Au3Lu/amorphous HfO2 interface by ML-r2SCAN (remark: a learned potential made the glass; this method failed a lab check) => eWF 3.87 eV
W3Al/amorphous ZrO2 interface, interfacial oxygen 4.5 nm⁻² by ML-r2SCAN (remark: a learned potential made the glass; this method failed a lab check) => eWF 4.05 eV
glassy Si0.91Zr0.09O1.195N0.537 by ML-r2SCAN+rVV10 (remark: a learned potential made the glass) => mass density ρm 2.79 g/cm3
glassy Si42In17Te41 by ML-r2SCAN+rVV10 (remark: a learned potential made the glass) => mass density ρm 4.65 g/cm3
crystalline PdRu/amorphous HfO2 interface by ML-r2SCAN (remark: a learned potential made the glass) => rigid work of separation 1.39 J/m²
NH4ZnPO4 (010) surface (space group Pna21) by ML-r2SCAN => surface energy γ 0.45 J/m²
melt-quenched amorphous W58Si30Ti12 by ML-r2SCAN (remark: a learned potential made the glass) => formation energy per atom (E_form) 0.01 eV/atom
C9H12LiSO3 (space group P-1) by ML-r2SCAN+rVV10 => shear modulus of elasticity 6.1 GPa
Al3Sc(111) coating on MgCO3(10−14) by ML-r2SCAN+rVV10 with HSE06 band edges => electron injection barrier 2.23 eV
Mg4Te2SeO4 (space group C2/m) by ML-r2SCAN and r2SCAN+rVV10 => static k value 17.6
Mg (space group I4/mmm), dilute Nb solute by ML-r2SCAN => enthalpy of solution from the pure element 1.19 eV
Hf3CS3 (space group P3m1) by ML-r2SCAN => shear modulus of elasticity 51 GPa
Ba3Te (space group R-3m) by ML-r2SCAN+rVV10 => ΔHf -0.95 eV/atom
SrTixGe1−xO3 (x = 0.25)/CaZrO3 heterostructure grown on SrTiO3(001) by an ML model of a dielectric-dependent hybrid+SOC (remark: this method failed a lab check) => band offset VBM(SrTi0.25Ge0.75O3) − VBM(CaZrO3) 0.45 eV
Sr2MgBiSb (space group Cmc21), Ni_{Mg} by ML-HSE06 (remark: further charges may be stable) => acceptor level (1−/0) above Ev 0.48 eV
Lu2Te2S (space group R-3c), neutral S vacancy, S-rich by ML-r2SCAN+rVV10 => formation energy E_f 5.25 eV